Compound	Symmetry	Case	Theory	Remark	Result
Bi2Se3	R-3m	Bi_i migration, ion charge: 3, path: the easiest	ML-r2SCAN+rVV10 on a learned potential's paths	-	Em 1.10 eV
amorphous Si0.58Li0.21B0.21OxNy (N/(N+O) = 0.83)	-	-	ML-r2SCAN+rVV10	a learned potential made the glass	tensile modulus 181 GPa
Si2TiVMo4N3	P4/mmm	-	ML-r2SCAN	-	B0 278 GPa
InMg3 (001) surface	C2/m	-	ML-r2SCAN	-	work function Φ 3.84 eV
Mg2Sc2PtO6(OH)2	I-42m	-	ML-r2SCAN+rVV10	-	predicted electronic band gap 2.48 eV
Mo3Ga on amorphous Al2O3	-	-	ML-r2SCAN	a learned potential made the glass	ideal work of separation with unrelaxed surfaces 1.23 J m-2
Hf4TiZn	P4/mmm	-	ML-r2SCAN	-	predicted electronic band gap 0.00 eV
Cs2WSiO6	I41/acd	-	ML-HSE06	-	predicted electronic band gap 4.71 eV
ZnO	F-43m	Li on Zn's site	ML-r2SCAN with HSE06 band edges	further charges may be stable	ε(0/−1) − Ev 0.27 eV
Ac2TeF4	R-3m	-	ML-r2SCAN	-	total (electronic + ionic) dielectric constant 13.6
cubic YNi2 (111)/cubic ZnSe (110)	-	-	ML-r2SCAN+rVV10 with HSE06 band edges	this method failed a lab check	φBn 0.58 eV
YScRuO6	P-31c	-	ML-r2SCAN	-	B0 154 GPa
rhombohedral YOF (0001) deposited on rhombohedral LaAlO3 (01-12)	-	-	ML-r2SCAN+rVV10	this method failed a lab check	work of interfacial separation 1.01 J m-2
amorphous Si87Sr7Al6 oxynitride with 59% N	-	-	ML-r2SCAN	a learned potential made the glass	εs 7.7
Co4Ge5	P-4c2	-	ML-HSE06	-	predicted electronic band gap 0.00 eV
amorphous Hf62Si24Zr14 oxide	-	-	ML-r2SCAN+rVV10	a learned potential made the glass	gravimetric density 7.16 g/cm³